Source of all values: a machine-learned model estimating the named method's output, not calculations or measurements. Some random noise has been added.

Next is the Co(0001)/zircon-type ScPO4(100) junction incorporating P at a dose of 1.2e15 cm^-2 (remark: not checked against measurements), where surrogate r2SCAN puts the interfacial work of separation at 0.1 J/m².
Density functional theory with surrogate HSE06 puts the binding energy (drop in energy from two distant neutral defects to one neutral pair) for the first-neighbour pair formed by substitutional Se on the O site and an extra Sc atom between lattice sites in β-Ga2O3 at -0.70 eV.
Here the work of separation (relaxed separated slabs minus the joined interface, per unit area, with the impurity on its preferred side) for Pt3Sn(111) on CaF2(111) (fluorite structure) with N at an areal density of 2.2 nm^-2 where the two meet (remark: this method failed a lab check: a work of adhesion's change between two substrates) is given by surrogate r2SCAN+rVV10 as about 0.5 J/m².
In the case of In on a host lattice site at an interface site in the BaSi/Ge(111) stack (remark: an idealized interface), the segregation energy (best interface site versus semiconductor bulk, negative values favour pile-up) from surrogate r2SCAN is -0.9 eV.
Density functional theory with surrogate HSE06 puts the interstitial trapping energy (energy before capture minus energy after, neutral charge states throughout) for the complex formed when one Pd atom in an interstitial position joins the vacancy-centred Bi4V cluster in germanium at about 0.7 eV.
Next is one H atom in an interstitial position bound to the PV cluster in Ge, where surrogate HSE06 puts the capture energy (drop in energy on adding one neutral interstitial to the neutral cluster) at 2.1 eV.
Question: For interstitial Cr and Sb at a site normally held by O on neighbouring sites in monoclinic ZrO2, what is the binding energy (separated minus paired, all defects neutral) in surrogate HSE06? Answer: 2.60 eV.
Surrogate HSE06 binding energy (neutral pair relative to its separate neutral parts, positive if bound) for the Cr adatom and P on the S sublattice on neighbouring sites in monolayer WS2: about 2.6 eV.
